Calculated results with some random noise added

S on O's site next to interstitial Li in monoclinic HfO2 (space group P21/c) was studied in approximate HSE06 (remark: S_O–Li_i(+5) may not be converged; a level of S_O–Li_i may be missing), where its ε(5+/3+) − Ev equals 1.59 eV.
Within approximate HSE06, Al on Zn's site next to a vacancy of Zn in zinc-blende ZnSe (space group F-43m) (remark: the host may rearrange around Al_Zn–v_Zn(+1)) is found to have an ε(+/0) − Ev of 0.86 eV.
A Sc atom occupying a Si lattice site adjacent to a Si-on-C antisite in 4H-SiC was studied in approximate HSE06 (remark: Sc_Si–Si_C(+4) may not be converged), where its ε(4+/3+) − Ev equals 0.33 eV.
Within approximate HSE06, an Al vacancy defect adjacent to H at an interstitial site in θ-Al2O3 (space group C2/m) is found to have an ε(-/2-) − Ev of 1.81 eV.
Within approximate HSE06, Mg on Al's site next to Mg on Al's site in wurtzite AlN (space group P63mc) is found to have an ε(+/0) − Ev of -0.27 eV.
A Ge atom occupying a Si lattice site adjacent to F at an interstitial site in quartz (SiO2) (space group P3221) was studied in approximate HSE06 (remark: Ge_Si–F_i can rearrange into a lower defect), where its ε(0/-) − Ev equals 1.84 eV.
Within approximate HSE06, a Si vacancy defect adjacent to H at an interstitial site in Si2N2O (space group Cmc21) (remark: v_Si–H_i(-3) may not be converged) is found to have an ε(2-/3-) − Ev of 3.26 eV.
C at an interstitial site adjacent to C at an interstitial site in diamond cubic Si was studied in approximate HSE06, where its ε(0/-) − Ev equals 1.54 eV.